These calculated values have been blurred a little, so none is exact.

This section concerns InAs0.6875Sb0.3125/InAs0.5Sb0.5 on InAs0.6875Sb0.3125(110) (remark: a layer has next to no gap), whose ΔEv (InAs0.6875Sb0.3125 relative to InAs0.5Sb0.5) in approximate HSE06 with spin–orbit coupling is -0.20 eV.
With exchange and correlation described by approximate hybrid DFT (HSE06), the trap depth Ec − Et (−2/−3) for a Ti–Ga defect pair (Ti_Zr–Ga_Zr) in monoclinic ZrO2 (P21/c) is about 0.82 eV.
Modelling a Ga–Mg defect pair (Ga_i–Mg_Ga) in β-Ga2O3 (C2/m) with approximate hybrid DFT (HSE06), one finds that the E_bind for Mg_Ga′ + Ga_i^{•} ⇌ (Mg_Ga–Ga_i)^{×} (positive if bound) is 0.3 eV.
For a Sn–N defect pair (Sn_Hf–N_O) in monoclinic HfO2 (P21/c) (remark: some electrons of N_O–Sn_Hf(-3) may be the host's own), the approximate DFT (r2SCAN) trap level Et − Ev (−1/−3) is 4.25 eV.
For the solute-vacancy binding energy (positive = attractive) for Nb-vacancy-assisted migration of Nb-site Cr in Nb, the approximate DFT (r2SCAN) value is 0.18 eV.
For a system consisting of Sn on Si's site next to interstitial Cl in diamond cubic Si (Fd-3m), the approximate hybrid DFT (HSE06) E_bind for neutral pair from neutral constituents (positive if bound) is -0.14 eV.
For the trap depth Ec − Et (+1/0) for a Ti–Ca defect pair (Ti_Ga–Ca_Ga) in beta-Ga2O3 (C2/m), the approximate hybrid DFT (HSE06) value is about 3.72 eV.
The trap depth Ec − Et (+2/+1) for C on Si's site next to interstitial K in α-quartz SiO2 (P3221), according to approximate hybrid DFT (HSE06), is about 7.27 eV.
Approximate hybrid DFT (HSE06) ΔE (interstitial in GaN interior minus main interface site) for the chlorine interstitial at the interface between In0.25Ga0.75N and the GaN(0001) substrate (incorporated dose: 2.85x10^14 at/cm2): about 1.1 eV.
